At the ML-r²SCAN level, ScAlSi2O7 (space group P21/c) shows a DOS effective mass m_d* of the conduction band of 13.4 m_0.
At the ML-r²SCAN level, C10H20MgO12 (space group P4212) shows a DOS effective mass m_d* of the conduction band of 7.9 m_0.
According to ML-r2SCAN+rVV10, Ge4H6N2OSe (space group P212121) has a DOS effective mass m_d* of the conduction band of 0.56 m_0.
According to ML-r²SCAN, Zr3Zn2InCoN7 (space group Pnnm) has a DOS effective mass m_d* of the conduction band of 1.83 m_0.
According to ML-r2SCAN+rVV10, Ba2YUS6 (space group P21/c) has a DOS effective mass m_d* of the conduction band of 4.8 m_0.
According to ML-r2SCAN+rVV10, CsRbS (space group I4/mcm) has a DOS effective mass m_d* of the conduction band of 0.37 m_0.
According to ML-r2SCAN+rVV10, Ba6N3F2Cl (space group C2/m) has a DOS effective mass m_d* of the conduction band of 1.17 m_0.
According to ML-r2SCAN+U, Zn2CoTaO6 (space group P1) has a DOS effective mass m_d* of the conduction band of 8.2 m_0.
At the ML-r2SCAN+rVV10 level, Cu2BAlTe4 (space group Cm) shows a DOS effective mass m_d* of the conduction band of 0.77 m_0.
According to ML-r2SCAN+rVV10, Si12H11IP2O (space group P-1) has a DOS effective mass m_d* of the conduction band of 2.12 m_0.
At the ML-r2SCAN+rVV10 level, MgCu2Se3 (space group Imm2) shows a DOS effective mass m_d* of the conduction band of 1.43 m_0.
According to ML-r2SCAN+U, Cr2GeSeO8 (space group Cmmm) has a DOS effective mass m_d* of the conduction band of 0.61 m_0.
At the ML-r2SCAN+U level, Hg2Ta2O7 (space group P21/c) shows a DOS effective mass m_d* of the conduction band of 0.43 m_0.
At the ML-r2SCAN+rVV10 level, Bi3YS6 (space group P21/m) shows a DOS effective mass m_d* of the conduction band of 0.96 m_0.
According to ML-r²SCAN, KAg3Mn(SN)6 (space group P312) has a DOS effective mass m_d* of the conduction band of 2.7 m_0.
At the ML-r²SCAN level, KLa(CO3)2 (space group C2/c) shows a DOS effective mass m_d* of the conduction band of 6.2 m_0.
At the ML-r2SCAN+U level, Pu6Mn3Zn3O23 (space group P-1) shows a DOS effective mass m_d* of the conduction band of 5.7 m_0.
According to ML-r2SCAN+rVV10, Rb2SrCdP2 (space group Ibam) has a DOS effective mass m_d* of the conduction band of 0.217 m_0.
According to ML-r2SCAN+U, Cs3VOBr5 (space group I213) has a DOS effective mass m_d* of the conduction band of 11.8 m_0.
According to ML-r²SCAN, RbKPbO3 (space group Cmcm) has a DOS effective mass m_d* of the conduction band of 0.46 m_0.
According to ML-r2SCAN+rVV10, Rb2Ba3I8 (space group C2/m) has a DOS effective mass m_d* of the conduction band of 0.75 m_0.
At the ML-r²SCAN level, Ca12Zn3CdPb4Se20 (space group P21/c) shows a DOS effective mass m_d* of the conduction band of 0.78 m_0.
At the ML-r2SCAN+rVV10 level, Rb3Y2PuHg3Se9 (space group P-1) shows a DOS effective mass m_d* of the conduction band of 8.2 m_0.
At the ML-r2SCAN+U level, BaSrGdWO6 (space group P-1) shows a DOS effective mass m_d* of the conduction band of 1.30 m_0.